a-SiO2-La2O3-Al2O3 (24.1 mol% La2O3 and 17.7 mol% Al2O3, balance SiO2) by ML-HSE06 hybrid DFT (remark: a learned potential made the glass) => predicted gap with tail states 5.65 eV
Sc4Ir2InGe4 [C2/m] by ML-r2SCAN meta-GGA => plasma frequency 2.27 eV
Sr0.5Ca0.5Hf0.25Sn0.75O3–Pb0.5Ba0.5SnO3 heterointerface, strained to SmScO3 (001) by an ML model of a dielectric-dependent hybrid+SOC (remark: this method failed a lab check) => hole barrier from the first layer into the second -0.75 eV
VNi2Ga on InP(110) by ML-r2SCAN meta-GGA => interface energy 0.43 J/m²
a-Te48Ge32Si20 by ML-r2SCAN+D3 (remark: a learned potential made the glass) => formation energy 0.08 eV/atom
MnRhAs [P-62m, #189] by ML-DFT (PBEsol) => phonon-limited resistivity at 300 K 93 μΩ cm
Ti7Ru4Os5Sb4 [R3m, #160] by ML-r2SCAN meta-GGA => hole mass 0.49 m_e
(001) cesium magnesium phosphate surface [Pnma, #62], from the bulk band edges by ML-HSE06 hybrid DFT => ionization energy 6.71 eV
Mn2HgS3 [Fdd2, #43], V_Mn migration, ion charge: 2, path: the easiest by ML-HSE06 on a learned potential's paths => migration barrier 0.75 eV
CsGaTe2 [I4/mcm, #140], interstitial cesium diffusion, ion charge: 2, path: the easiest by ML-HSE06 on a learned potential's paths => migration barrier 0.21 eV
Cs3Sm3Cr4Cd3Se15 [P222, #16], one samarium and one cesium atom with their lattice sites swapped, charge: 0 by ML-r2SCAN+rVV10 => energy to exchange two nearby atoms 2.32 eV
Cu4IrPt3 [P4/mmm, #123] by ML-r2SCAN meta-GGA => predicted band gap 0.00 eV
MoPoTe [P63mc], temperature: 300 by ML-r2SCAN meta-GGA => mean lattice thermal conductivity with one isotope of each element at 300 K by the Boltzmann equation in r2SCAN 11.8 W/(m K)
Th5ZnSb3 [P63/mcm, #193] by ML-PBEsol+SOC => phonon-limited resistivity at 300 K 56 μΩ cm
HfMg6Mn2Bi6Te19 [P-1, #2] by ML-r2SCAN meta-GGA => mean electron mass 0.75 m_e
(101) Mo4ZnAl2 surface [P4/mmm, #123] by ML-r2SCAN meta-GGA => surface energy 2.48 J/m2
orthorhombic LiC (101)/cubic AlP (111)A heterojunction by ML-r2SCAN+rVV10 with HSE06 band edges => valence offset (film less substrate) -2.78 eV
PtAg6Au5 [Immm, #71] by ML-r2SCAN meta-GGA => energy of formation -0.06 eV/atom
a-La2O3-SnO2-WO3-CaO (28.2 mol% SnO2, 22.8 mol% WO3 and 14.8 mol% CaO, balance La2O3) by ML-r2SCAN meta-GGA (remark: a learned potential made the glass) => static dielectric constant 19.5
Hf2AlSiNiAu3 [P3m1, #156] by ML-r2SCAN meta-GGA => energy of formation -0.55 eV/atom
HfSnO4 [P21, #4], point defect V_Sn by ML-r2SCAN with HSE06 band edges (remark: further charges may be stable) => transition level above valence band (0/-1) 1.80 eV
Sm3AsO3 [C2/m], at 300 K by ML-r2SCAN meta-GGA => isotopically pure lattice thermal conductivity 2.88 W/(m K)
Ca0.5Sr0.5SnO3–YInO3 heterointerface, strained to LaScO3 (001) by an ML model of a dielectric-dependent hybrid+SOC (remark: this method failed a lab check) => electron barrier from the first layer into the second 1.19 eV
(010) Rb2Mg3Te4 surface [C222, #21], from the bulk band edges by ML-r2SCAN meta-GGA => ionization energy 3.53 eV
(10-1) Cr2PtN surface [P21/m, #11] by ML-r2SCAN meta-GGA => surface energy 1.89 J/m2
ScHfMnAl3 [R3m, #160] by ML-r2SCAN meta-GGA => bulk modulus 104 GPa
(001) Ba4Ni3PdS8 surface [P21/c, #14], from the bulk band edges by ML-HSE06 hybrid DFT => ionization energy 4.64 eV
HfTeSe4 [P2/m] by ML-r2SCAN0 (remark: without LO-TO splitting) => top optical phonon 230 cm-1
Li2PdAs2O7 [Imma, #74] by ML-r2SCAN meta-GGA => hole mass 1.82 m_e
AsKGeO3 [C2/m, #12] by ML-PBE0 => predicted band gap 4.85 eV
amorphous Fe81P15Sc4 alloy by ML-r2SCAN meta-GGA (remark: a learned potential made the glass) => density 6.97 g/cm³
Pb (110)/single-layer PtTe2 junction by ML-r2SCAN+rVV10 with HSE06 band edges (remark: this method failed a lab check) => electron barrier 0.63 eV